TmVNi2IrPtO10 (C2/c) by ML-HSE06 => electronic permittivity 6.9
monolayer WSi2N4 on NbS2 by ML-r2SCAN+rVV10 with HSE06 band edges (remark: this method failed a lab check) => electron barrier 2.4 eV
SrWO<sub>4</sub>(101) (I4<sub>1</sub>/a) on top of MoS<sub>2</sub>(0001) (P6<sub>3</sub>/mmc) by ML-r2SCAN+rVV10 (remark: this method failed a lab check) => work of separation 0.3 J/m²
(SnO<sub>2</sub>)<sub>0.358</sub>(ZnO)<sub>0.324</sub>(In<sub>2</sub>O<sub>3</sub>)<sub>0.156</sub>(WO<sub>3</sub>)<sub>0.162</sub> glass by ML-r2SCAN+rVV10 (remark: a learned potential made the glass) => density 6.6 g/cm³
O6 Pb4 Ru1 (#167) by ML-PBEsol+U => electronic permittivity 9
Te<sub>38</sub>Se<sub>62</sub> glass by ML-r2SCAN (remark: a learned potential made the glass) => static dielectric constant 20
K3 O5 Tc1 (#63) by ML-r2SCAN => static dielectric constant 8
I4/mcm W2B(001) on Fd-3m PrPt2(100) by ML-r2SCAN+rVV10 (remark: this method failed a lab check) => work of separation 4.0 J/m²